Surrogate-model predictions

Task: estimate the ML-r²SCAN+rVV10 result for Cmcm NiB(010) on P-62m Pt2Ge(10-11).
Answer: W_sep 3.19 J m-2

Q: What does ML-r²SCAN+rVV10 give for a film of cubic Ir(111) on hexagonal CaAgAs(0001) (remark: this method failed a lab check: work of separation)?
A: The W_sep is 1.84 J m-2.

Q: What does ML-r²SCAN+rVV10 give for Pm-3m Ca3PN(110) on I-42d CuAlS2(101)?
A: The W_sep is 0.95 J m-2.

Task: estimate the ML-r²SCAN+rVV10 result for P-3m1 SnS2(0001) on Fm-3m Xe(110).
Answer: W_sep 0.12 J m-2

Q: What does ML-r²SCAN+rVV10 give for a film of tetragonal PbClF(001) on rhombohedral Cs2O(10-14)?
A: The W_sep is 0.37 J m-2.

Task: estimate the ML-r²SCAN+rVV10 result for a film of tetragonal TiAl3(101) on tetragonal NbGa3(112).
Answer: W_sep 3.01 J m-2

Q: What does ML-r²SCAN+rVV10 give for a film of tetragonal NbAs(101) on orthorhombic PbBr2(001) (remark: this method failed a lab check: work of separation)?
A: The W_sep is 1.02 J m-2.

Task: estimate the ML-r²SCAN+rVV10 result for a film of cubic SrTl(100) on cubic ZnTe(110) (remark: this method failed a lab check: work of separation).
Answer: W_sep 1.06 J m-2